{"formula": "FeZnY", "sg": "P6_3/mmc", "xc": "ML-r2SCAN", "width of the hyperbolic frequency range [eV]": 0.00}
{"formula": "AgSn4", "sg": "Cmme", "xc": "ML-r2SCAN", "width of the hyperbolic frequency range [eV]": 0.00}
{"formula": "CoZr3Ge", "sg": "Cmcm", "xc": "ML-r2SCAN", "width of the hyperbolic frequency range [eV]": 0.00}
{"formula": "InAg6Fe", "sg": "P4/mmm", "xc": "ML-r2SCAN", "width of the hyperbolic frequency range [eV]": 0.00}